compound	symmetry	method	remark	result
Si0.59375Ge0.40625/Zn0.8125Mg0.1875S0.375Se0.625 on GaAs(001)	-	ML-HSE06+SOC	this method failed a lab check	valence band offset (Si0.59375Ge0.40625 relative to Zn0.8125Mg0.1875S0.375Se0.625) 1.40 eV
Rh2IrPt	Pmm2, No. 25	ML-r2SCAN	-	shear modulus 140 GPa